Learned estimates of DFT results for materials that may not exist (not simulated directly):

With ML-r2SCAN meta-GGA, we obtain for Hf6 Mn15 Nb1 Ta2 in R3̄ an interband ε2 (5 eV) of 9.8. Calculations on Sc7V2Te5Rh2 in P2221 with ML-r2SCAN meta-GGA yield an interband ε2 (5 eV) of 9.3. With ML-r2SCAN meta-GGA, we obtain for Mn1 Rh5 Zn6 in Immm an interband ε2 (5 eV) of 5.71. With ML-r2SCAN meta-GGA, we obtain for Ge2 Mg1 Sr3 in P4/mmm an interband ε2 (5 eV) of 4.26. With ML-r2SCAN meta-GGA, we obtain for Al1 Ba2 Pt1 Zn6 in R3̄m an interband ε2 (5 eV) of 4.73. With ML-r2SCAN meta-GGA, we obtain for Ca2Ni5SnB2 in P4/mmm an interband ε2 (5 eV) of 6.83. Calculations on Al1 Au1 Mn1 in P6₃/mmc with ML-r2SCAN meta-GGA yield an interband ε2 (5 eV) of 6.93. Calculations on Ag1 Ga2 Mg4 in Cmmm with ML-r2SCAN meta-GGA yield an interband ε2 (5 eV) of 2.29. Calculations on Hf3Rh2Pt2 in C2/m with ML-r2SCAN meta-GGA yield an interband ε2 (5 eV) of 13.8. With ML-r2SCAN meta-GGA, we obtain for Ba2 O6 Sc1 W1 in Fm3̄m an interband ε2 (5 eV) of 3.35. With ML-r2SCAN meta-GGA, we obtain for Ga4 Rh1 W1 in C2/m an interband ε2 (5 eV) of 17.6. With ML-r2SCAN meta-GGA, we obtain for Ti3 V1 in Cmcm an interband ε2 (5 eV) of 7.40. Calculations on Ca1 Co3 In2 La1 Zn1 in F4̄3m with ML-r2SCAN meta-GGA yield an interband ε2 (5 eV) of 6.44. Calculations on Al4 Cu2 Fe3 Tm3 Zn1 in C222 with ML-r2SCAN meta-GGA yield an interband ε2 (5 eV) of 7.66. Calculations on Hf12Fe11Co3NiRh in P4mm with ML-r2SCAN meta-GGA yield an interband ε2 (5 eV) of 11.4. With ML-r2SCAN meta-GGA, we obtain for Cu1 Mn4 S1 in Cmcm an interband ε2 (5 eV) of 7.23.